## amorphous Zr68Ni32 oxide
ML-r²SCAN+rVV10 results
remark: a learned potential made the glass
Young's modulus: 134 GPa

## amorphous Si53Co29P18 oxide
ML-r²SCAN+rVV10 results
remark: a learned potential made the glass
Young's modulus: 60 GPa

## non-crystalline 25.8Al2O3–41.5SiO2–32.7HfO2 (mol%)
ML-r²SCAN+rVV10 results
remark: a learned potential made the glass
Young's modulus: 112 GPa

## amorphous Sb48Al26La14Pb12 oxide
ML-r²SCAN+rVV10 results
remark: a learned potential made the glass
Young's modulus: 82 GPa